formula; functional; remark; result
In0.4375Al0.3125Ga0.25P/Ga0.0625In0.9375P interface, strained to GaAs (001); ML-HSE06+SOC; this method failed a lab check; electron barrier from In0.4375Al0.3125Ga0.25P into In0.9375Ga0.0625P -0.38 eV
AlSb/Zn0.25Cd0.5625Mg0.1875Te interface, strained to CdTe (001); ML-HSE06+SOC; this method failed a lab check; electron barrier from AlSb into Zn0.25Cd0.5625Mg0.1875Te -0.16 eV
GaN/In0.0625Al0.9375N on ZnO(10−10); ML-HSE06+SOC; this method failed a lab check; electron barrier from GaN into In0.0625Al0.9375N 0.82 eV
In0.1875Al0.8125P/Al0.6875Ga0.3125P on GaAs(001); ML-HSE06+SOC; this method failed a lab check; electron barrier from In0.1875Al0.8125P into Al0.6875Ga0.3125P -0.03 eV
Al0.625Ga0.375Sb/In0.0625Al0.9375As on AlSb(001); ML-HSE06+SOC; this method failed a lab check; electron barrier from Al0.625Ga0.375Sb into In0.0625Al0.9375As -0.62 eV
Si/Ge0.84375Si0.15625 interface, strained to Si (110); ML-HSE06+SOC; this method failed a lab check; electron barrier from Si into Si0.15625Ge0.84375 0.14 eV
Zn0.6875Mg0.3125O/Mg0.3125Cd0.125Zn0.5625O interface, strained to ZnO (10−10); ML-HSE06+SOC; this method failed a lab check; electron barrier from Mg0.3125Zn0.6875O into Mg0.3125Cd0.125Zn0.5625O -0.32 eV
Ge/Ge0.0625Si0.9375 interface, strained to Si0.75Ge0.25 (110); ML-HSE06+SOC; this method failed a lab check; electron barrier from Ge into Si0.9375Ge0.0625 -0.28 eV
GaSb/In0.6875Al0.25Ga0.0625As0.9375P0.0625 interface, strained to InAs (001); ML-HSE06+SOC; this method failed a lab check; electron barrier from GaSb into In0.6875Al0.25Ga0.0625As0.9375P0.0625 -0.60 eV
CdTe/Zn0.5Cd0.5S0.125Se0.4375Te0.4375 interface, strained to GaSb (110); ML-HSE06+SOC; this method failed a lab check; electron barrier from CdTe into Zn0.5Cd0.5S0.125Se0.4375Te0.4375 -0.41 eV
GaAs/In0.1875Al0.8125As0.8125P0.1875 interface, strained to GaAs0.5P0.5 (001); ML-HSE06+SOC; this method failed a lab check; electron barrier from GaAs into In0.1875Al0.8125As0.8125P0.1875 -0.19 eV
AlSb0.25P0.75/In0.25Ga0.75As0.375P0.625 interface, strained to GaAs (001); ML-HSE06+SOC; this method failed a lab check; electron barrier from AlP0.75Sb0.25 into In0.25Ga0.75As0.375P0.625 0.24 eV
Ga0.1875Al0.8125As/AlP0.8125As0.1875 interface, strained to Cd0.625Mg0.375S (110); ML-HSE06+SOC; this method failed a lab check; electron barrier from Al0.8125Ga0.1875As into AlAs0.1875P0.8125 -0.43 eV
In0.75Ga0.25As/In0.5625Al0.4375As on In0.875Al0.125P(001); ML-HSE06+SOC; this method failed a lab check; electron barrier from In0.75Ga0.25As into In0.5625Al0.4375As 0.56 eV
In0.0625Al0.8125Ga0.125As/Sn0.0625Si0.9375 interface, strained to GaAs (001); ML-HSE06+SOC; this method failed a lab check; electron barrier from In0.0625Al0.8125Ga0.125As into Si0.9375Sn0.0625 -0.58 eV
Zn0.6875Cd0.3125Se/Zn0.8125Cd0.1875S0.1875Se0.8125 on GaAs(001); ML-HSE06+SOC; this method failed a lab check; electron barrier from Zn0.6875Cd0.3125Se into Zn0.8125Cd0.1875S0.1875Se0.8125 0.15 eV
In0.5Al0.1875Ga0.3125As/In0.25Al0.75As0.5Sb0.5 interface, strained to In0.875Al0.125As (001); ML-HSE06+SOC; this method failed a lab check; electron barrier from In0.5Al0.1875Ga0.3125As into In0.25Al0.75As0.5Sb0.5 0.93 eV
Mg0.6875Cd0.3125S/Ge0.15625Si0.84375 interface, strained to AlAs (110); ML-HSE06+SOC; this method failed a lab check; electron barrier from Cd0.3125Mg0.6875S into Si0.84375Ge0.15625 -0.25 eV
In0.125Al0.3125Ga0.5625As/CdS on GaAs(001); ML-HSE06+SOC; this method failed a lab check; electron barrier from In0.125Al0.3125Ga0.5625As into CdS -0.80 eV
InSb0.3125P0.6875/In0.375Ga0.625As0.5625Sb0.4375 interface, strained to InAs0.5P0.5 (001); ML-HSE06+SOC; this method failed a lab check; electron barrier from InP0.6875Sb0.3125 into In0.375Ga0.625As0.5625Sb0.4375 -0.02 eV
InSb/In0.6875Ga0.3125As0.3125P0.6875 interface, strained to Al0.1875Ga0.8125Sb (001); ML-HSE06+SOC; this method failed a lab check; electron barrier from InSb into In0.6875Ga0.3125As0.3125P0.6875 -0.44 eV
In0.375Al0.0625Ga0.5625P/InAs on GaAs(001); ML-HSE06+SOC; this method failed a lab check; electron barrier from In0.375Al0.0625Ga0.5625P into InAs -0.87 eV
Al0.375Ga0.625As0.5Sb0.5/Zn0.5625Cd0.4375Se0.75Te0.25 interface, strained to GaAs0.5625Sb0.4375 (110); ML-HSE06+SOC; this method failed a lab check; electron barrier from Al0.375Ga0.625As0.5Sb0.5 into Zn0.5625Cd0.4375Se0.75Te0.25 -0.51 eV
Hg0.375Cd0.625S0.3125Se0.6875/In0.1875Al0.8125As0.25Sb0.75 interface, strained to InAs (001); ML-HSE06+SOC; this method failed a lab check; electron barrier from Hg0.375Cd0.625S0.3125Se0.6875 into In0.1875Al0.8125As0.25Sb0.75 1.47 eV